{"formula": "Rb4SrBr6", "sg": "R-3c, #167", "xc": "ML-r2SCAN+rVV10", "hole eff. mass [m₀]": 9.2}
{"formula": "V2Ru2Cl2O9", "sg": "R-3", "case": "(01-12) surface", "xc": "ML-DFT (r2SCAN)", "surface energy per unit area [J m-2]": 0.40}
{"formula": "InTiSbO6", "sg": "P-31c, #163", "xc": "ML-DFT (r2SCAN)", "remark": "without LO-TO splitting", "highest-frequency Γ mode without LO–TO splitting [cm-1]": 724}
{"formula": "Ta3Ca2", "sg": "I4/mmm, #139", "case": "(101) facet", "xc": "ML-DFT (r2SCAN)", "E_vac − E_F [eV]": 3.02}